Estimated by a model fitted to DFT

PtGe(001) [Pnma]/Sb(0001) [R-3m] interface | ML-estimated r2SCAN+rVV10 | interfacial work of separation: 0.8 J m-2
GeO2(100) [P42/mnm]/BiF3(100) [Pnma] interface | ML-estimated r2SCAN+rVV10 | interfacial work of separation: 0.9 J m-2
V3Ge(110) [Pm-3n]/PbZrO3(100) [Pbam] interface | ML-estimated r2SCAN+rVV10 (remark: this method failed a lab check: work of separation) | interfacial work of separation: 2.6 J m-2
RuSi(100) [P213]/Rb2HgO2(001) [I4/mmm] interface | ML-estimated r2SCAN+rVV10 | interfacial work of separation: 0.4 J m-2